# Learned estimates of DFT results for materials that may not exist (not first-principles results)

InCoSiO5 (I-4m2), Cl on O's site by ML-DFT-HSE06 (remark: further charges may be stable) → trap level Et − Ev (0/+1) 2.58 eV
triclinic C₆H₅Fr₂RbO₇ (No. 2), chlorine replacing oxygen (ClO) by ML-r2SCAN+rVV10 with HSE06 band edges (remark: further charges may be stable) → trap level Et − Ev (0/+1) 2.98 eV